These calculated values have been blurred a little, so none is exact

wurtzite GaN [P63mc], nearest-neighbour configuration of an extra Be atom between lattice sites and substitutional Fe on the Ga site | approximate HSE06 | binding energy (positive if they attract) (Fe_Ga(-1) + Be_i(+2) → Fe_Ga–Be_i(+1)): 2.27 eV
monoclinic HfO2, Mg at a site normally held by Hf and one Sc atom in place of a host Hf atom side by side | approximate HSE06 | binding energy, neutral complex from neutral partners: 0.93 eV